Surrogate-model predictions

{"compound": "P4/nmm BiOBr(001) on R-3m NaRhO2(10-14)", "method": "estimated r²SCAN+rVV10", "work per unit area to separate the interface into two free surfaces [J/m2]": 0.5}
{"compound": "Pm-3m ScRh3(111) on Cmcm Pd3Te2(010)", "method": "estimated r²SCAN+rVV10", "work per unit area to separate the interface into two free surfaces [J/m2]": 2.73}
{"compound": "Fd3̄m YIr₂(110)/I4/mcm Ir₃Si(001)", "method": "estimated r²SCAN+rVV10", "work per unit area to separate the interface into two free surfaces [J/m2]": 4.78}
{"compound": "Fm3̄m HoS(100)/C2/m Y₂Si₂O₇(110)", "method": "estimated r²SCAN+rVV10", "remark": "this method failed a lab check: work of separation", "work per unit area to separate the interface into two free surfaces [J/m2]": 1.22}
{"compound": "Fm-3m TaC(100) on Pm-3m VTc(111)", "method": "estimated r²SCAN+rVV10", "work per unit area to separate the interface into two free surfaces [J/m2]": 3.2}
{"compound": "I4/mmm Gd₂BiO₂(001)/I2₁3 Hg₃S₂Cl₂(100)", "method": "estimated r²SCAN+rVV10", "remark": "this method failed a lab check: work of separation", "work per unit area to separate the interface into two free surfaces [J/m2]": 2.79}
{"compound": "F4̄3m GaP(110)/P6₃mc PbI₂(0001)", "method": "estimated r²SCAN+rVV10", "work per unit area to separate the interface into two free surfaces [J/m2]": 0.19}
{"compound": "Fm3̄m Cu(100)/Fm3̄m Co₂FeSi(110)", "method": "estimated r²SCAN+rVV10", "work per unit area to separate the interface into two free surfaces [J/m2]": 3.33}